Estimates for ideal, clean interfaces

ML-predicted r2SCAN+rVV10 gives Ti5Si4(001)/β-Co(100) a work of separation (WoS) of 4.6 J m⁻². ML-predicted r2SCAN+rVV10 predicts that Pm-3m BaMoO3(110) on Immm Nb3B4(001) has a work of separation (WoS) of 2.76 J m⁻².